Predictions of a model fitted to DFT (not calculations):

[ML-HSEsol] BaCo2S6Sn (space group No. 31): estimated bandgap energy = 1.60 eV
[ML-r²SCAN+rVV10 with HSE06 band edges] P-3m1 PtSe2(0001) on P41212 SiO2(001) (remark: this method failed a lab check): electron Schottky barrier = 3.63 eV
[ML-r²SCAN+rVV10] Al5Si3Sn16Th (space group No. 157), (10-11) face: work function = 4.41 eV
[ML-r²SCAN+rVV10] ordered Ba0.5Sr0.5Se0.5S0.5 (space group No. 160), temperature: 300: isotropic average of the lattice thermal conductivity tensor at 300 K without isotopic disorder (phonon Boltzmann equation, r2SCAN meta-GGA) = 5.9 W/m-K